Surrogate-model predictions

wurtzite AlN, Ca in place of one Al atom next to an extra, interstitial N atom | surrogate HSE06 | binding energy (positive if they attract) (between neutral defects): 2.25 eV
ZrSiO4 (I41/amd), La on Zr's site next to interstitial K | surrogate HSE06 (remark: shallow levels aren't counted) | position of the 0/-2 level above the VBM: 6.11 eV
In2O3 (Ia-3), mobile interstitial Ti in charge state +2, bixbyite | surrogate HSE06 | diffusion barrier: 1.59 eV
bixbyite Y2O3, interstitial N beside a Co_i interstitial | estimated HSE06 | energy gain upon Co_i(+2) + N_i(+2) → Co_i–N_i(+4): -1 eV
m-HfO2, Cu interstitial paired with a H atom at an interstitial site | ML-HSE06 (remark: shallow levels aren't counted) | (0/-2) level measured from the valence band maximum: 5.2 eV
m-ZrO2, C on O's site next to I on O's site | ML-predicted HSE06 (remark: shallow levels aren't counted) | ε(+7/+5) referenced to the valence band edge: 2.29 eV
4H-SiC, Lu in place of one C atom beside K substituting for Si | ML-estimated HSE06 | binding energy for all-neutral constituents: 4.29 eV
fcc Au, Au-site Pd with an adjacent Au vacancy | surrogate r2SCAN | migration enthalpy: 0.54 eV
diamond cubic Si (Fd-3m), 1NN complex of an interstitial Mn atom with Co occupying one Si site | ML-HSE06 (remark: shallow levels aren't counted) | +1/0 ionization level above the VBM: 0.68 eV
α-quartz SiO2 (P3221), Mg on Si's site next to interstitial vanadium (V, which isn't a vacancy) | ML-HSE | binding energy (positive if they attract) (Fermi level at the conduction band's bottom): -0.15 eV
2H-WSe2, La_W-N_Se complex | ML-estimated HSE06 (remark: shallow levels aren't counted) | distance of the 0/-1 level below the conduction band: 0.87 eV
fluorite CaF2, Sc on the Ca site paired with Sc on the Ca site | ML-HSE06 (remark: shallow levels aren't counted) | E(-1/-2) − E_VBM: 9.3 eV